Read every value below as a machine-learned estimate of what the stated method would give, not as a calculation or measurement. Some random noise has been added.

Modelling one Ta atom in an interstitial position bound to the vacancy-centred SbV cluster in Ge (Fd-3m) with surrogate HSE06, one finds that the neutral-interstitial binding energy is about 2.7 eV.
The surrogate HSE06 pair stabilization energy (energy saved by combining two neutral defects into a neutral complex) for the Te_As substitutional defect paired with the H_As substitutional defect at nearest-neighbour distance in zinc-blende AlAs is about 1.7 eV.
Note on the Os(0001)/C54-type TiSi2(010) interface with H at a coverage of 0.77 ML (remark: this method has passed no lab check, and failed one on pairs that react): work of separation with surrogate r2SCAN+rVV10 is 2.8 J/m2.
As for the V_S defect and Na on the Mo sublattice on neighbouring sites in monolayer MoS2, the neutral-pair binding energy (positive when the pair is more stable than its separate neutral parts) with surrogate HSE06 comes out at about 3.09 eV.
The surrogate HSE06 result for the capture energy (drop in energy on adding one neutral interstitial to the neutral cluster) of a vacant site bordered by four In in substitutional positions in Ge after capturing an interstitial Cl atom is about 3.4 eV.
Applied to a single Ni atom replacing Ge next to the B-on-Si substitution in SiGe, surrogate HSE06 gives the neutral-state binding energy as -0.2 eV.
The surrogate r2SCAN number for the interfacial dopant segregation energy of an interstitial Al atom at the buried interface of V3B2-covered Si(001) (remark: an idealized interface) is -2.7 eV.
With exchange and correlation described by surrogate r2SCAN, the segregation energy (final minus initial energy as the dopant leaves the semiconductor interior for the best interface site) for substitutional N on the Si site at the buried interface of Ru2Si (Co2Si type)-covered SiGe(001) (remark: an idealized interface) is -2.1 eV.
